Machine-learning estimates, not calculations

Formula & Space group & Case & Functional & Migration barrier [eV] \\
\hline
3C-SiC & F$\bar{4}$3m & interstitial cobalt diffusion, q = +3 & ML-predicted HSE & 3.53 \\